Within ML-r²SCAN+rVV10 with HSE06 band edges, Ca4Bi2O(001) on top of silver sulfate (011) is found to have a valence offset (film less substrate) of 3.03 eV. Within ML-r²SCAN+rVV10 with HSE06 band edges, Pmc21 ScAlN2(110) [wurtzite (10-10)] on Fm-3m SrO(100) is found to have a valence offset (film less substrate) of 1.52 eV.